formula	symmetry	method	birefringence δ
BaCdSe2	Pnma	ML-HSE06	0.088
Li16Nb2ON8	R-3	ML-HSE06	0.019
RaMnSO6	P312	ML-HSE06	0.324
magnesium difluoride (MgF2)	P41212	ML-HSE06	0.002
BaSc2SnSb2O8	R3m	ML-r2SCAN, of the electrons alone, at long wavelengths	0.116
Ca3CoTa2O9	P21/c	ML-HSE06	0.021
Li2Al6Ge3Sb5	P21	ML-B3LYP, of the electrons alone, at long wavelengths	0.169
BaMnO2	Cmcm	ML-r2SCAN+U	0.053
lead diselenide (PbSe2)	Pa-3	ML-HSE06	0.007
MgSn(SO4)2	R-3	ML-r2SCAN+U and HSE06	0.021
LaThN2I	P21/m	ML-HSE06	0.179
Cr3B7O13I	F-43c	ML-r2SCAN+U and HSE06	0.006
KVF4	P2/c	ML-r2SCAN+U and HSE06	0.028
germanium ditelluride (GeTe2)	P42/nmc	ML-r2SCAN and r2SCAN+rVV10	0.383
CaSn2Te3	I4/mmm	ML-r2SCAN and HSE06	1.064
Ag6Au2Se3S	C2	ML-HSE06	0.215
CaNbO3	P-1	ML-HSE06	0.456
BaSrY4O8	Pmc21	ML-PBE0, of the electrons alone, at long wavelengths	0.028
Na3GaS3	P21/c	ML-r²SCAN	0.053
CdAl4Sb4Se	R3m	ML-HSE06	0.040
Ca4TlAgSn3S9	C2/m	ML-HSE06	0.104
Na2LiZn2F7	P-421m	ML-r²SCAN	0.007
Sr2ZnBiAs	P21/m	ML-r2SCAN and r2SCAN+rVV10	0.846
La6MnSn2S14	P3	ML-r2SCAN and PBEsol+U	0.011
FrBS2	R-3c	ML-HSE06	0.269
Sr4OF6	P63mc	ML-r2SCAN and r2SCAN+rVV10	0.009
Pb4OTe3	Pm-3m	ML-r2SCAN, of the electrons alone, at long wavelengths	0.016
MgBe2Cd2Te5	I-4m2	ML-r2SCAN and r2SCAN+rVV10	0.034
SrAs2S4	Cc	ML-HSE06	0.283
GaVS4	P1	ML-r2SCAN, of the electrons alone, at long wavelengths	0.657
Ga2HfO5	Cmcm	ML-r2SCAN, of the electrons alone, at long wavelengths	0.045
Ba5Zr3Ti2O15	Cm	ML-r2SCANh, of the electrons alone, at long wavelengths	0.032